# Estimates from a network trained on simulations for materials that may not exist (not simulated directly)

Calculations on KRb₃Tb₄Te₈ (space group C222) with ML-r2SCAN yield a K_0 of 29.2 GPa.
Calculations on the (010) surface of Nb3W2Mo (space group Imma) with ML-r2SCAN yield a surface energy γ of 2.88 J m⁻².